# A fitted model's guesses for possibly hypothetical materials

Calculations on Ti3B4(001)/BeO(11-20) with ML-r²SCAN+rVV10 with HSE06 band edges (remark: this method failed a lab check) yield an n-type Schottky barrier height of 4.38 eV.
Calculations on a neutral Cu vacancy in BaCuAmS3 in Cmcm (Cu-rich) with ML-r²SCAN+rVV10 yield a formation energy E_f of 0.91 eV.
With ML-r²SCAN, we obtain for trigonal Be2HfO4 in P-3m1, No. 164 (temperature: 300) an isotropic average of the lattice thermal conductivity tensor at 300 K without isotopic disorder (phonon Boltzmann equation, r2SCAN meta-GGA) of 16.5 W/(m·K).
With ML-r²SCAN, we obtain for NPdHg in P-62m an intrinsic resistivity at 300 K of 39.9 uOhm cm.
Calculations on Ba_i migration in trigonal BaV2ZnSO6 in P3m1, No. 156 (ion charge: 2, path: the easiest) with ML-r²SCAN on a learned potential's paths yield an Em of 0.77 eV.
With ML-r²SCAN, we obtain for tetragonal NaZn2InS4 in I-4, No. 82 (temperature: 300) an isotropic average of the lattice thermal conductivity tensor at 300 K without isotopic disorder (phonon Boltzmann equation, r2SCAN meta-GGA) of 5.1 W/(m·K).
With ML-r²SCAN, we obtain for orthorhombic Y2ZnGd2Si in Pmm2, No. 25 a ΔHf of -0.41 eV per atom.
With ML-HSE06 + spin-orbit coupling, we obtain for In0.625Ga0.375P/In0.25Al0.75As on GaAs(001) (remark: this method failed a lab check) a VBM of In0.625Ga0.375P relative to In0.25Al0.75As of -0.13 eV.
With ML-HSE06, we obtain for triclinic Bi17W3O33 in P1, No. 1 an ε∞ of 5.71.
With ML-r²SCAN, we obtain for W-Pd-Ir glass (39 at.% Pd and 5 at.% Ir, balance W) (remark: a learned potential made the glass; the modulus is about 15% above a fully relaxed glass's) a Young modulus of 164 GPa.
Calculations on a-SiO2/(Sc,Rb)Ox/a-HfO2 (Sc:Rb = 75:25 in the interlayer) with ML-r²SCAN (remark: a learned potential made the glass; this method failed a lab check; the HfO2 is largely crystalline) yield a threshold voltage shift of -0.677 V.
With ML-r²SCAN+rVV10, we obtain for amorphous As57Zr26In13Ga4 oxide (remark: a learned potential made the glass) a mass per unit volume of 4.71 g/cm³.
With ML-r²SCAN with hybrid band edges, we obtain for an amorphous B0.9In0.1O0.91N0.39/GaN gate stack (remark: a learned potential made the glass; this method failed a lab check) a CBM of B0.9In0.1O0.91N0.39 relative to GaN of 3.11 eV.
Calculations on a single Si ↔ Tl site swap in trigonal Tl3Si26 in P3m1, No. 156 (charge: 0) with ML-r²SCAN yield an antisite pair formation energy (nearby sites) of 1.84 eV.
With ML-r²SCAN, we obtain for the (331) surface of AgCo4Se8 in F-43m an electron work function of 5.23 eV.
With ML-r²SCAN, we obtain for amorphous Te-Ba-Ge (21 at.% Ba and 10 at.% Ge, balance Te) (remark: a learned potential made the glass) a static relative permittivity of 25.7.
With ML-r²SCAN, we obtain for a (150)-oriented orthorhombic RaZnOS surface in Cmcm, No. 63 an E_surf of 0.58 J/m^2.
With ML-r²SCAN+rVV10 with HSE06 band edges, we obtain for the GaSb(110)/SrSiO3(100) interface, coincidence cell 3 a VBM of GaSb relative to SrSiO3 of 3.78 eV.
Calculations on La2W3O12 in Ia-3d with ML-r²SCAN yield an effective mass of a hole (m*h) of 10.0 m_0.
With ML-r²SCAN+rVV10, we obtain for the Ir(001)/B-terminated aluminium diboride-type ZrB2(0001) interface (remark: this method failed a lab check) an interface separation energy of 5.81 J/m^2.
With ML-r²SCAN+U, we obtain for NiAu2InO6 in C2/c a ΔHf of -0.77 eV per atom.
Calculations on a (11-23)-oriented rhombohedral SrBeS2 surface in R-3m, No. 166 with ML-r²SCAN+rVV10 yield an E_surf of 0.44 J/m^2.
Calculations on monoclinic C14H12N2NiO4 in P21/c, No. 14 with ML-r²SCAN+rVV10 yield a ΔHf of -0.29 eV per atom.
Calculations on shandite-type Pd3Pb2Se2 with ML-r²SCAN yield an ωp of 2.64 eV.
Calculations on monoclinic Ba16Ga7MoO28 in P21, No. 4 with ML-r²SCAN+U yield a shear modulus G of 33.8 GPa.
Calculations on orthorhombic CaMnSiS4 in Ama2, No. 40 with ML-r²SCAN+rVV10 yield a B0 of 48.2 GPa.
With ML-r²SCAN+rVV10 with HSE06 band edges, we obtain for Cr(100)/WS2 monolayer (remark: this method failed a lab check) an n-type Schottky barrier height of 0.81 eV.
Calculations on tetragonal Ba5Cu2Ga in I4/mcm, No. 140 with ML-r²SCAN yield an estimated band gap Eg of 0.00 eV.
With an ML model of a learned potential, we obtain for amorphous S-Sb-Ge-Sc (33 at.% Sb, 9 at.% Ge and 5 at.% Sc, balance S) a density (d) of 3.93 g/cm³.
Calculations on Ti3Pt5/SiGe(110) with ML-r²SCAN with HSE06 band edges (remark: this method failed a lab check) yield an n-type Schottky barrier height of 0.73 eV.
With ML-r²SCAN and HSE06, we obtain for monoclinic NbNaP2O7 in P2/c, No. 13 a static dielectric constant κ of 7.4.
Calculations on a Sr vacancy (VSr) in orthorhombic Sr2InGaO5 in Imma, No. 74 (optimal growth conditions for forming the defect) with ML-r²SCAN with HSE06 band edges (remark: further charges may be stable) yield a defect formation enthalpy with the Fermi energy at midgap of 1.91 eV.